Estimates for ideal, clean interfaces

## cubic FeCo (110)/monoclinic MgWO4 (010)
ML-r2SCAN+rVV10 results
remark: this method failed a lab check: work of separation
work of separation: 0.96 J/m²